monolayer BiOI on CoSi2(111) | ML-r2SCAN+rVV10 with HSE06 band edges (remark: this method failed a lab check) | Schottky barrier to the conduction band 0.1 eV
Ta(110) deposited on GaN(11−20) | ML-r2SCAN+rVV10 with HSE06 band edges | Schottky barrier to the conduction band 0.9 eV
GeMgON glass (26.1 at.% Ge, 14.1 at.% Mg, 46.6 at.% O and 13.2 at.% N) | ML-r2SCAN (remark: a learned potential made the glass) | E_form -2.0 eV atom⁻¹
Au6Pd2Co3Al13Hf9 (No. 189) | ML-r2SCAN | bulk modulus B 152 GPa
KF(100) (Fm-3m)/GeSe(001) (Pnma) interface | ML-r2SCAN+rVV10 with HSE06 band edges | valence band lineup (KF measured from GeSe) -3.4 eV
CoAl(110) deposited on KCl(001) | ML-r2SCAN+rVV10 with HSE06 band edges | Schottky barrier to the conduction band 3.1 eV
IrSr6N (No. 12), (2 0 -1) face | ML-r2SCAN | surface energy 0.4 J/m²
GaZnV4N2 (No. 187) | ML-PBEsol | room-temperature resistivity 48 μΩ·cm